Approximate values: calculated results with some random noise added.

Within the approximate HSE06 + SOC approximation, the energy of segregation from the bulk for interstitial In in the amorphous film of an a-Mo0.33Si0.67/Si contact (site 2, 1 Mo and 7 Si neighbors, sample 3) takes the value -1.1 eV.
Turning to migration of the Be interstitial in ordered crystalline IGZO (P2/m, No. 10, doubly positive), the approximate r2SCAN meta-GGA migration barrier E_m in the [0 1 0] direction amounts to about 1.25 eV.
Note on the Sn_{Ga}–Zn_{Ga} complex in α-gallium(III) nitride: binding energy E_b (energy released on pairing) for Sn_{Ga}^{•} + Zn_{Ga}′ ⇌ (Sn_{Ga}-Zn_{Ga})^{×} with approximate r2SCAN meta-GGA is 0.5 eV.
For the W_sep of a Cmc21 SrBi2Ta2O9 (100)/F-43m GaAs (100) junction, approximate r²SCAN+rVV10 yields 2.05 J m⁻².
Turning to the C_{O}–H_{i} complex in β-gallia (C2/m, No. 12), the approximate HSE06 hybrid DFT binding energy E_b (energy released on pairing) for neutral defects amounts to 1.62 eV.
For the upper-bound estimate of the three-dimensional migration energy barrier of Zn migration by the interstitial mechanism in TiO2 (P42/mnm, rutile, charge +2), approximate r2SCAN meta-GGA yields about 0.8 eV.
Q: What is the approximate HSE06 + SOC valence band offset E_v(In0.8125Ga0.1875As0.0625P0.9375) − E_v(In0.4375Al0.5625As0.5P0.5) for In0.8125Ga0.1875As0.0625P0.9375/In0.4375Al0.5625As0.5P0.5 on InP(001)? A: 0.05 eV.
Approximate HSE06 + SOC | the interface of GaAs with Al0.625Ga0.375As0.5625P0.4375 grown on GaAs(001) | valence band offset E_v(GaAs) − E_v(Al0.625Ga0.375As0.5625P0.4375) | about 0.29 eV
The conduction band offset E_c(β-Ga2O3) − E_c(β-AlIn0.25Ga0.75O3) that approximate dielectric-dependent hybrid + SOC assigns to the interface of β-AlInxGa1−xO3 (x = 0.25) with β-Ga2O3 grown on β-Al0.25Ga1.75O3(001) is about -0.5 eV.
Result for substitutional Al on Si site 3 (1 Ti and 3 Si neighbors) in layer 1 of the a-Ti0.33Si0.67/Si interface (sample 4), approximate HSE06 + SOC level, energy of segregation from the bulk: about -1.39 eV.
The table lists the approximate r²SCAN (VASP, on a learned potential's structure, coarse mesh) segregation energy normalized by the number of defects for a Σ3 twist (110) grain boundary in Mo with C in hole 2 as about -1.1 eV.
The table lists the approximate HSE06 hybrid DFT change in ΔE_v and ΔE_c (Si0.75Ge0.25 − Si) for N replacing Ge or Si at the interface between Si0.75Ge0.25 and the Si(110) substrate (2D concentration of 1.19×10¹⁴ atoms per cm²) (remark: another sort of site lies lower; the alloy is an ordered stand-in) as -0.02 eV.
As for the N_{O}–W_{Hf} complex in HfZrO4 (HZO) (Pc, No. 7, chemically ordered alloy) (remark: a level of N_O–W_Hf may be missing), the E_rel (lowest found at r = 4.81 Å, q = +1, zero at the nearest pair) with approximate r2SCAN meta-GGA comes out at about 1.23 eV.
For Bi on Ge's site next to N on Ge's site in diamond-cubic Ge (Fd-3m), the binding energy E_b (energy released on pairing) for Bi_{Ge}^{•} + N_{Ge}′ ⇌ (Bi_{Ge}-N_{Ge})^{×} at the approximate HSE06 hybrid DFT level of theory is about 1.64 eV.
When the N_{i}–N_{i} complex in monoclinic hafnium dioxide (remark: N_i can rearrange into a lower defect) is treated with approximate HSE06 hybrid DFT, the binding energy E_b (energy released on pairing) for neutral defects is 3.1 eV.
Checked the approximate HSE06 hybrid DFT binding energy E_b (energy released on pairing) for neutral defects for the Sr_{Hf}–Ta_{Hf} complex in HfZrO4 (HZO) (Pc, No. 7, chemically ordered alloy) and got about 3.5 eV.
In the case of lead replacing germanium or silicon at the interface between the Ge layer and the Si0.25Ge0.75(001) substrate (2D concentration of 1.59×10¹⁴ atoms per cm²) (remark: the alloy is an ordered stand-in), the energy with respect to the main interfacial site when replacing Ge in the first atomic layer of germanium from approximate HSE06 hybrid DFT is about 0.0 eV.
Estimated segregation energy normalized by the number of defects for the Σ11(113) Cu GB in a 3-fold simulation cell with solute C inserted into interstitial void 1 (approximate r²SCAN (VASP, on a learned potential's structure, coarse mesh)): -1.05 eV.
